Formula	Space group	System	Theory	Remark	Result
cubic ordered InAs0.875P0.125	#216	Pr replacing In, at the chemical potential limit most favorable to the defect	ML-r2SCAN+rVV10 with HSE06 band edges	further charges may be stable	defect formation energy with EF halfway between the VBM and CBM 2.0 eV
monoclinic TiBa2O4	-	I in an interstitial position (I_i), in the growth environment that most promotes this defect	ML-r2SCAN with HSE06 band edges	further charges may be stable	defect formation energy with EF halfway between the VBM and CBM 3.5 eV
TlTeI3	P21/c	B in an interstitial position (B_i)	an ML model of the study of a defect (r2SCAN+rVV10, against HSE06's band edges, with one trapped carrier's self-interaction removed)	further charges may be stable	defect formation energy for a midgap Fermi level, minimized over the allowed atomic chemical potentials 1.9 eV
BaSrY2S5	Pnnm	S on Y's site, in the growth that favours it most	ML-r2SCAN with HSE06 band edges	further charges may be stable	defect formation energy with EF halfway between the VBM and CBM 1.8 eV
ZnH2C4O4	C2/c	Ti-on-C substitution (Ti_C)	an ML model of the study of a defect (r2SCAN, against HSE06's band edges)	further charges may be stable	defect formation energy for a midgap Fermi level, minimized over the allowed atomic chemical potentials 3.2 eV
Al3BiTe6	C2	Al vacancy defect (Vac_Al), in the growth environment that most promotes this defect	ML-r2SCAN with HSE06 band edges	further charges may be stable	defect formation energy with EF halfway between the VBM and CBM 1.0 eV
InScS3	Cmc21	N-on-S substitution (N_S), in the growth environment that most promotes this defect	ML-r2SCAN+rVV10 with HSE06 band edges	further charges may be stable	defect formation energy with EF halfway between the VBM and CBM 1.6 eV
SnC	P3m1	interstitial Sn, in the growth that favours it most	ML-r2SCAN with HSE06 band edges	further charges may be stable	defect formation energy with EF halfway between the VBM and CBM 4.9 eV
ZrBa2O4	P21/c	P-on-O substitution (P_O), in the growth environment that most promotes this defect	ML-r2SCAN with HSE06 band edges	further charges may be stable	defect formation energy with EF halfway between the VBM and CBM 2.4 eV
AlCuCl4	P-42c	Hg-on-Al substitution (Hg_Al), in the growth environment that most promotes this defect	ML-r2SCAN with HSE06 band edges	further charges may be stable	defect formation energy with EF halfway between the VBM and CBM 0.3 eV
Pb2SiHfO6	I4mm	O vacancy, in the growth that favours it most	ML-r2SCAN with HSE06 band edges	further charges may be stable	defect formation energy with EF halfway between the VBM and CBM 0.8 eV
IrAsS	Pbca	Ir vacancy defect (Vac_Ir), in the growth environment that most promotes this defect	ML-r2SCAN with HSE06 band edges	further charges may be stable	defect formation energy with EF halfway between the VBM and CBM 2.9 eV
VBeCsS3	Cmcm	Fe-on-vanadium substitution (Fe_V), in the growth environment that most promotes this defect	ML-r2SCAN+rVV10 with HSE06 band edges	further charges may be stable	defect formation energy with EF halfway between the VBM and CBM 0.5 eV
SrCa(CO3)2	P321	K on Ca's site, in the growth that favours it most	ML-r2SCAN with HSE06 band edges	further charges may be stable	defect formation energy with EF halfway between the VBM and CBM -0.5 eV
AgCaSb	P21/m	O-on-Sb substitution (O_Sb), in the growth environment that most promotes this defect	ML-r2SCAN+rVV10 with HSE06 band edges	further charges may be stable	defect formation energy with EF halfway between the VBM and CBM 2.8 eV
Ca2WTeO8	P2	interstitial H, in the growth that favours it most	ML-r2SCAN with HSE06 band edges	further charges may be stable	defect formation energy with EF halfway between the VBM and CBM 0.0 eV
ordered Mg0.2Cd0.8S	P3m1	Mg vacancy defect (Vac_Mg), in the growth environment that most promotes this defect	ML-r2SCAN with HSE06 band edges	further charges may be stable	defect formation energy with EF halfway between the VBM and CBM 2.0 eV
ordered Hf0.25Zr0.75O2	I-42m	H in an interstitial position (H_i), in the growth environment that most promotes this defect	ML-r2SCAN with HSE06 band edges	further charges may be stable	defect formation energy with EF halfway between the VBM and CBM 1.1 eV
YP5O14	C2/c	native O interstitial (O_i), in the growth environment that most promotes this defect	ML-r2SCAN with HSE06 band edges	further charges may be stable	defect formation energy with EF halfway between the VBM and CBM 1.7 eV
Al13ScAs14	R3	Ti-on-Sc substitution (Ti_Sc), in the growth environment that most promotes this defect	ML-r2SCAN+rVV10 with HSE06 band edges	further charges may be stable	defect formation energy with EF halfway between the VBM and CBM 0.6 eV
CuAu-ordered AlCuS2	-	Mg-on-Al substitution (Mg_Al)	an ML model of the study of a defect (r2SCAN+rVV10, against HSE06's band edges)	further charges may be stable	defect formation energy for a midgap Fermi level, minimized over the allowed atomic chemical potentials -0.3 eV
CdAg2GeTe3S	P21	Ag vacancy defect (Vac_Ag), in the growth environment that most promotes this defect	ML-r2SCAN with HSE06 band edges	further charges may be stable	defect formation energy with EF halfway between the VBM and CBM 0.1 eV
ordered CuBSe0.5S1.5	C2	P-on-S substitution (P_S), in the growth environment that most promotes this defect	ML-r2SCAN with HSE06 band edges	further charges may be stable	defect formation energy with EF halfway between the VBM and CBM 0.6 eV
MgLiGeTe3	Cm	Rh in an interstitial position (Rh_i), in the growth environment that most promotes this defect	ML-r2SCAN+rVV10 with HSE06 band edges	further charges may be stable	defect formation energy with EF halfway between the VBM and CBM 1.9 eV